Typical value at room temperature, ML-estimated electrical resistivity of CeV₃Al₂Fe₆: 170 μΩ cm
Typical value at room temperature, ML-estimated electrical resistivity of WRh₈: 54 μΩ cm
Typical value at room temperature, ML-estimated electrical resistivity of Sr₈Ga₃₂.₄Si₄Ge₉.₆: 4.40 μΩ cm